Machine-learning estimates, not calculations

Task: estimate the ML-r2SCAN+rVV10 result for I-42m Cu2HgGeS4(110) on Fd-3m Si(100).
Answer: interface separation energy 1.5 J/m²

Q: What does ML-r2SCAN+rVV10 give for a film of V(111) on KAuO2(001) (remark: this method failed a lab check: work of separation)?
A: The interface separation energy is 0.4 J/m².

Task: estimate the ML-r2SCAN+rVV10 result for a film of FeSn(10-10) on ZrIr3(100).
Answer: interface separation energy 3.9 J/m²

Q: What does ML-r2SCAN+rVV10 give for a film of ZnAl2S4(110) on Tl2PtCl6(110)?
A: The interface separation energy is 0.3 J/m².

Task: estimate the ML-r2SCAN+rVV10 result for Pnnm FeP2(101) on Pnma LaBO3(100).
Answer: interface separation energy 1 J/m²

Q: What does ML-r2SCAN+rVV10 give for a film of Fe4N(111) on YH2(111)?
A: The interface separation energy is 2.1 J/m².

Task: estimate the ML-r2SCAN+rVV10 result for Pm-3m ThRh3(111) on Fd-3m LaNi2(111).
Answer: interface separation energy 3.1 J/m²

Task: estimate the ML-r2SCAN+rVV10 result for a film of NbPd3(001) on AcCl3(10-10) (remark: this method failed a lab check: work of separation).
Answer: interface separation energy 0.7 J/m²

Task: estimate the ML-r2SCAN+rVV10 result for a film of Co2MnAl(100) on Sr2TiO4(001) (remark: this method failed a lab check: work of separation).
Answer: interface separation energy 1.7 J/m²

Task: estimate the ML-r2SCAN+rVV10 result for a film of MoP2(111) on Pd4Se(110).
Answer: interface separation energy 3.1 J/m²

Q: What does ML-r2SCAN+rVV10 give for a film of ZnTe(110) on CaCl2(010)?
A: The interface separation energy is 0.7 J/m².

Q: What does ML-r2SCAN+rVV10 give for Cmcm TiSi2(021) on P42/nmc HfO2(100) (remark: this method failed a lab check: work of separation)?
A: The interface separation energy is 1 J/m².

Q: What does ML-r2SCAN+rVV10 give for a film of Nb2Se3(10-1) on NaAlF4(010) (remark: this method failed a lab check: work of separation)?
A: The interface separation energy is 0.3 J/m².

Task: estimate the ML-r2SCAN+rVV10 result for a film of Y3Ge5(001) on SrAl4O7(100) (remark: this method failed a lab check: work of separation).
Answer: interface separation energy 0.6 J/m²

Task: estimate the ML-r2SCAN+rVV10 result for a film of Al(111) on Fe3Si(100).
Answer: interface separation energy 3.6 J/m²

Task: estimate the ML-r2SCAN+rVV10 result for I4/m Ga2Te5(100) on P63mc InN(10-10).
Answer: interface separation energy 0.5 J/m²

Q: What does ML-r2SCAN+rVV10 give for a film of Rh2P(100) on CoAl2O4(100) (remark: this method failed a lab check: work of separation)?
A: The interface separation energy is 2.2 J/m².

Task: estimate the ML-r2SCAN+rVV10 result for a film of AgGaS2(101) on cubic PbTiO3(110).
Answer: interface separation energy 0.9 J/m²

Q: What does ML-r2SCAN+rVV10 give for a film of Nb3Te4(10-10) on NdGa2(0001)?
A: The interface separation energy is 1.8 J/m².

Q: What does ML-r2SCAN+rVV10 give for a film of TiAl(001) on VB(010)?
A: The interface separation energy is 5.5 J/m².

Task: estimate the ML-r2SCAN+rVV10 result for a film of HfTe3(001) on MgO(100) (remark: this method failed a lab check: work of separation).
Answer: interface separation energy 0.5 J/m²

Q: What does ML-r2SCAN+rVV10 give for a film of Si(100) on SrO2(001)?
A: The interface separation energy is 2.9 J/m².

Task: estimate the ML-r2SCAN+rVV10 result for Fm-3m Au(111) on Pna21 ZnCl2(010) (remark: this method failed a lab check: work of separation).
Answer: interface separation energy 0.5 J/m²

Q: What does ML-r2SCAN+rVV10 give for a film of CsPbCl3(100) on Ge(100)?
A: The interface separation energy is 0.4 J/m².